Co₂NpTaO₆ (C2/m) was studied in ML-DFT-r2SCAN, where its effective mass of holes equals 17.8 m₀. Ba₇Si(AlO₃)₆ (P3̄m1) was studied in ML-DFT-r2SCAN, where its effective mass of holes equals 7.5 m₀. Within ML-DFT-r2SCAN, Li₂V₇P₇O₃₇ (Cc) is found to have an effective mass of holes of 12.4 m₀. ZnSn(SO4)3 (R3c) was studied in ML-DFT-r2SCAN, where its effective mass of holes equals 8.6 m₀. Within ML-r²SCAN+rVV10, C₁₀H₁₂BrNO₄ (Amm2) is found to have an effective mass of holes of 5.9 m₀. Sr₄Ni₂Ge₃O₁₂ (Pnma) was studied in ML-DFT-r2SCAN, where its effective mass of holes equals 8.8 m₀. Within ML-r²SCAN+U, Sr₃TiVClO₆ (P1̄) is found to have an effective mass of holes of 8.9 m₀. Within ML-r²SCAN+rVV10, ordered CdTe₀.₀₆₂₅S₀.₉₃₇₅ (Im3̄m) is found to have an effective mass of holes of 0.70 m₀. Tl2HgZn2I6 (P-1) was studied in ML-r²SCAN+rVV10, where its effective mass of holes equals 1.15 m₀. Ba₂OAtF (C2/m) was studied in ML-r²SCAN+rVV10, where its effective mass of holes equals 5.4 m₀. La₂AlRhO₆ (Fm3̄m) was studied in ML-DFT-r2SCAN, where its effective mass of holes equals 2.73 m₀. Ba₂Ra₃Pd₅S₁₅ (R3̄c) was studied in ML-DFT-r2SCAN, where its effective mass of holes equals 2.49 m₀.